Nd<sub>3</sub>GaO (#221), (100) slab / ML-RPBE / hydrogen adsorption energy calculated with the RPBE functional -0.67 eV
melt-quenched amorphous Ta<sub>0.44</sub>B<sub>0.5</sub>H<sub>0.06</sub> (2.660 g/cm3) / ML-r²SCAN+rVV10 (remark: a learned potential made the glass) / energy of formation ΔE<sub>f</sub> -0.09 eV atom⁻¹
YSc(BO<sub>3</sub>)<sub>2</sub> (#4) / ML-r²SCAN (remark: without LO-TO splitting) / ω<sub>max</sub>(Γ) 1355 cm⁻¹
CaNiO2 (Cmcm), interstitial Ni, in the growth that favours it most / ML-r²SCAN with HSE06 band edges (remark: further charges may be stable) / formation energy with the Fermi level at midgap 3.47 eV
FrYHgSe<sub>3</sub> (#63), (101) slab / an ML model of the study of adsorption in HSE06 (starting from r²SCAN+rVV10's structures) / HSE06 adsorption energy of H 0.96 eV
SrSiAs<sub>2</sub> (#15), (100) slab / ML-r²SCAN+rVV10 / valence band maximum below the vacuum level 4.04 eV
KZnBP<sub>2</sub>O<sub>8</sub> (#15) / ML-r²SCAN / bulk modulus 40.5 GPa
Sr<sub>5</sub>Ce<sub>3</sub>MgSO<sub>15</sub> (#36), (110) slab / ML-r²SCAN / specific surface energy 0.85 J/m^2